A fitted model's guesses.

Task: estimate the ML-r2SCAN+rVV10 result for Cs₂SrUSe₄ (space group #10).
Answer: hole effective mass mh* 1.80 m_e

Task: estimate the ML-r2SCAN+rVV10 result for In4Sn2Pb2SeCl12 (space group Cc).
Answer: hole effective mass mh* 2.40 m_e

Q: What does ML-r2SCAN+rVV10 give for Rb₃ScAl₂Po₆ (space group #69)?
A: The hole effective mass mh* is 0.53 m_e.

Q: What does ML-r2SCAN meta-GGA give for CsK7Rb4Ca4O10 (space group C2/m)?
A: The hole effective mass mh* is 10.2 m_e.

Q: What does ML-HSE06 with spin-orbit coupling where it matters, averaged at 300 K, over all directions give for HgAl₂Te₄ (space group #121) (carriers: holes)?
A: The average hole effective mass (HSE06) is 0.49 m_e.

Task: estimate the ML-r2SCAN+U result for CsCu₂CrO₄ (space group #42).
Answer: hole effective mass mh* 4.6 m_e

Task: estimate the ML-r2SCAN meta-GGA result for Li₄MgCdSi₂Se₈ (space group #121).
Answer: hole effective mass mh* 1.45 m_e

Task: estimate the ML-r2SCAN meta-GGA result for CdGa₂Se₄ (space group #82).
Answer: hole effective mass mh* 0.88 m_e

Q: What does ML-r2SCAN meta-GGA give for Ho₄GaBiS₉ (space group #81)?
A: The hole effective mass mh* is 1.41 m_e.

Q: What does ML-r2SCAN+rVV10 give for C₄H₁₂Cu₂F₄Au₂O₄ (space group #15)?
A: The hole effective mass mh* is 2.94 m_e.

Q: What does ML-r2SCAN+rVV10 give for C₂HCs₅N₄ (space group #130)?
A: The hole effective mass mh* is 3.19 m_e.

Q: What does ML-r2SCAN meta-GGA give for AgPt₂Se₄ (space group #10)?
A: The hole effective mass mh* is 0.64 m_e.

Task: estimate the ML-r2SCAN+U result for Ba3MgV5Co2O18 (space group P-3).
Answer: hole effective mass mh* 14.2 m_e

Task: estimate the ML-r2SCAN meta-GGA result for RaSi₂O₂N₂ (space group #60).
Answer: hole effective mass mh* 1.86 m_e

Q: What does ML-r2SCAN meta-GGA give for LaBr₂F (space group #15)?
A: The hole effective mass mh* is 2.26 m_e.

Q: What does ML-r2SCAN+rVV10 give for Ag2ZrBr6 (space group R-3)?
A: The hole effective mass mh* is 2.13 m_e.

Task: estimate the ML-r2SCAN meta-GGA result for Mg₂Zr₃O₈ (space group #12).
Answer: hole effective mass mh* 3.05 m_e

Q: What does ML-r2SCAN+rVV10 give for TmBiCl₂O₂ (space group #12)?
A: The hole effective mass mh* is 1.79 m_e.

Task: estimate the ML-r2SCAN+rVV10 result for Rb₂YSiSbS₆ (space group #121).
Answer: hole effective mass mh* 1.71 m_e

Q: What does ML-r2SCAN+rVV10 give for C₁₄H₃₂I₄P₂Se₂ (space group #63)?
A: The hole effective mass mh* is 2.77 m_e.

Q: What does ML-r2SCAN+rVV10 give for C₁₁H₁₁N₃O₂ (space group #9)?
A: The hole effective mass mh* is 9.3 m_e.

Task: estimate the ML-r2SCAN meta-GGA result for SrY3ScInBO10 (space group Pccn).
Answer: hole effective mass mh* 2.90 m_e

Q: What does ML-r2SCAN+rVV10 give for GeSiSe4 (space group Pc)?
A: The hole effective mass mh* is 1.38 m_e.

Q: What does ML-r2SCAN meta-GGA give for K9Ta5Rh2S3O17 (space group P21/m)?
A: The hole effective mass mh* is 4.4 m_e.

Task: estimate the ML-r2SCAN, without spin-orbit coupling, averaged at 300 K, over all directions result for Ba₃InAl₂O₈ (space group #12).
Answer: average hole effective mass 3.3 m_e

Task: estimate the ML-r2SCAN meta-GGA result for Al4Ga6Rh8O27 (space group C2/m).
Answer: hole effective mass mh* 6.1 m_e

Q: What does ML-r2SCAN meta-GGA give for Gd₃O₂F₅ (space group #123)?
A: The hole effective mass mh* is 2.70 m_e.

Q: What does ML-r2SCAN+rVV10, without spin-orbit coupling, averaged at 300 K, over all directions give for SrLa₂Se₄ (space group #62)?
A: The average hole effective mass is 1.13 m_e.

Task: estimate the ML-r2SCAN+rVV10 result for C₈Li₁₀N₄S₅ (space group #2).
Answer: hole effective mass mh* 3.3 m_e

Task: estimate the ML-r2SCAN+rVV10 result for C₁₂H₁₆BN₆NaS₃ (space group #2).
Answer: hole effective mass mh* 9.6 m_e

Task: estimate the ML-r2SCAN+rVV10 result for B₁₂H₁₀CuN₂O₆ (space group #9).
Answer: hole effective mass mh* 14.5 m_e

Task: estimate the ML-r2SCAN+rVV10, averaged at 300 K result for C30H34O8 (space group C2).
Answer: average hole effective mass 11.0 m_e